Estimates, from a fitted model

Table. ML-estimated bandgap [eV].
Cd0.85Hg0.15S = 1.93
Ge0.92As0.08Se = 1.32
Si3N3.92Bi0.08 = 4.76
Sr3Sb4Al2 = 1.02
RbSe4 = 1.81
Tb4Sn(SeO)4 = 1.22
SrTe3Bi = 0.32
AlP0.75N0.25 = 1.96
K3ClWO4 = 5.14
Sr0.02Ba1.98CoAg2Se2O2 = 1.48
Al0.82Fe0.18N = 2.80
KCa2Nb3Te10 = 0.46
As0.2GaN0.8 = 1.93
MnCa2N2 = 1.23
NbNiO3 = 2.35
Cr3GaTeCl16 = 2.25
Y(AsO2)3 = 3.77
orthorhombic ordered Cs0.5Rb0.5Cl (Cmcm) = 8.00
tetragonal CuAsSe1.7O0.3 (I-42d) = 1.15
Sb1.8Bi0.2S3 = 1.51
La4Si3S6O6 = 4.22
K4Be0.95Mg0.05P2 = 1.75
Li2ZnH8S2O12 (P21/c) = 6.82
Hg3AsCl0.4Br0.6O4 = 2.71
Cu4Hf3Te14 = 0.35
TiCo0.84Ni0.16O3 = 2.22
CaPNO2 = 5.80
Sr0.4LiEu0.6Sb = 0.85
orthorhombic fluorine (Cmce) = 6.25
triclinic Cu4Zn3O6 (P1) = 2.00
Li0.2Au0.8CuC2 = 1.81
Ba2Sr0.92Ca0.08OsO6 = 0.83